ML estimates for materials that may not exist:

1. Li₃SbSe₄ (Pmn2₁, no. 31), Li vacancy: ML-HSE06 (remark: further charges may be stable) charge-state transition level (-/0) referenced to the VBM 0.73 eV
2. CaLa₂Te₄ (I-42d, no. 122), Nb substitutional on Ca: ML-r2SCAN+rVV10 with HSE06 band edges (remark: further charges may be stable) charge-state transition level (-/0) referenced to the VBM 1.54 eV
3. Rb₂ZnSnS₄ (I-4, no. 82), In substitutional on Sn: ML-HSE06 (remark: further charges may be stable) charge-state transition level (-/0) referenced to the VBM 0.74 eV
4. Bi₂TeSe₂ (Immm, no. 71), Se interstitial: ML-r2SCAN+rVV10 with HSE06 band edges (remark: further charges may be stable) charge-state transition level (-/0) referenced to the VBM 0.73 eV
5. Rb₃AcU₂O₉ (P-3m1, no. 164), O vacancy: ML-r2SCAN with HSE06 band edges (remark: further charges may be stable) charge-state transition level (-/0) referenced to the VBM 3.35 eV
6. CuAlS₂ (P-4m2, no. 115), Cu vacancy: ML-r2SCAN with HSE06 band edges (remark: further charges may be stable) charge-state transition level (-/0) referenced to the VBM 0.19 eV
7. Sr₃WN₄ (Pmn2₁, no. 31), Ir substitutional on W: ML-DD-RSH-CAM (remark: further charges may be stable) charge-state transition level (-/0) referenced to the VBM 2.20 eV
8. SiSeS (C2/m, no. 12), As substitutional on Si: ML-HSE06 (remark: further charges may be stable) charge-state transition level (-/0) referenced to the VBM 1.80 eV
9. AlAs (F-43m, no. 216), In substitutional on As: ML-r2SCAN with HSE06 band edges (remark: further charges may be stable) charge-state transition level (-/0) referenced to the VBM 1.19 eV
10. BiScTe3 (R3m), Te on Bi's site: ML-HSE06 (remark: further charges may be stable) charge-state transition level (-/0) referenced to the VBM 0.49 eV
11. Y₃BiO₆ (Cmc2₁, no. 36), Y vacancy: ML-HSE06 (remark: further charges may be stable) charge-state transition level (-/0) referenced to the VBM 0.66 eV
12. MgSc₂Te₄ (R-3m, no. 166), Te interstitial: ML-r2SCAN+rVV10 with HSE06 band edges (remark: further charges may be stable) charge-state transition level (-/0) referenced to the VBM 1.09 eV
13. Hf₂N₂S (Immm, no. 71), F substitutional on S: ML-DD-RSH-CAM (remark: further charges may be stable) charge-state transition level (-/0) referenced to the VBM 3.20 eV
14. La₃BeAlS₇ (P6₃, no. 173), Li substitutional on Be: ML-r2SCAN with HSE06 band edges (remark: further charges may be stable) charge-state transition level (-/0) referenced to the VBM 0.51 eV
15. AgHg₂AlTe₄ (I-42m, no. 121), Mg substitutional on Al: ML-HSE06 (remark: further charges may be stable) charge-state transition level (-/0) referenced to the VBM 0.03 eV
16. α-BaCu₂Se₂, H in an interstitial position: ML-HSE06 (remark: further charges may be stable) charge-state transition level (-/0) referenced to the VBM 0.79 eV
17. WS2 (P63/mmc), Fe on W's site: ML-HSE06 (remark: further charges may be stable) charge-state transition level (-/0) referenced to the VBM 0.53 eV
18. AlSb (P4₂/mnm, no. 136), Sb vacancy: ML-r2SCAN with HSE06 band edges (remark: further charges may be stable) charge-state transition level (-/0) referenced to the VBM 0.78 eV
19. Sr₂Zn₂O₂SeS (P3m1, no. 156), Li substitutional on Sr: ML-r2SCAN with HSE06 band edges (remark: further charges may be stable) charge-state transition level (-/0) referenced to the VBM 0.44 eV
20. BeZnSi2P4 (I-4), C on P's site: ML-HSE06 (remark: further charges may be stable) charge-state transition level (-/0) referenced to the VBM 0.05 eV
21. ordered W₀.₅Mo₀.₅S₂ (P-3m1, no. 164), Nb substitutional on Mo: ML-r2SCAN+rVV10 with HSE06 band edges (remark: further charges may be stable) charge-state transition level (-/0) referenced to the VBM 0.09 eV
22. TbCl₂F (C2/c, no. 15), F interstitial: ML-DD-RSH-CAM (remark: further charges may be stable; 4f levels left out) charge-state transition level (-/0) referenced to the VBM 2.87 eV
23. SrAl₂S₄ (Cm, no. 8), S vacancy: ML-HSE06 (remark: further charges may be stable) charge-state transition level (-/0) referenced to the VBM 3.92 eV
24. AgVO₃ (Cm, no. 8), Ni substitutional on vanadium: ML-r2SCAN with HSE06 band edges (remark: further charges may be stable) charge-state transition level (-/0) referenced to the VBM 1.29 eV